In2Sn2S3 (space group C2/c, #15) by ML-r2SCAN+rVV10 => plasma energy 0.59 eV
Ba2CdGa7 (space group P-4m2) by ML-r2SCAN => plasma energy 4.09 eV
Co4Re3Os9 (space group Pmma, #51) by ML-r2SCAN => plasma energy 3.67 eV
AlCrSi14Rh7 (space group P42/mmc) by ML-r2SCAN => plasma energy 2.92 eV
Ba6La4Ga5Cu20Pt15 (space group P-4m2, #115) by ML-r2SCAN => plasma energy 3.04 eV
ScPt4In (space group F-43m, #216) by ML-r2SCAN => plasma energy 3.84 eV
LaNdMg2Zn2Fe4 (space group Cmmm, #65) by ML-r2SCAN => plasma energy 2.84 eV
Ca2Zn4Ga3Si (space group P-4m2, #115) by ML-r2SCAN => plasma energy 5.62 eV
La4Rh12Si3As (space group P4/mmm, #123) by ML-r2SCAN => plasma energy 3.00 eV
Ca18NbV2Ag15 (space group I4/m) by ML-r2SCAN => plasma energy 2.09 eV
Mn3Rh4Sn (space group Fmmm, #69) by ML-r2SCAN => plasma energy 3.20 eV
PtBe3Al2 (space group R3m) by ML-r2SCAN => plasma energy 3.83 eV
Zr2NiAl2 (space group C2/c, #15) by ML-r2SCAN => plasma energy 2.54 eV
Ti2NbB6 (space group R-3m, #166) by ML-r2SCAN => plasma energy 5.56 eV
CrOsP2 (space group Pmc21, #26) by ML-r2SCAN => plasma energy 2.04 eV
LaCo2Ga9 (space group P6/mmm, #191) by ML-r2SCAN => plasma energy 3.13 eV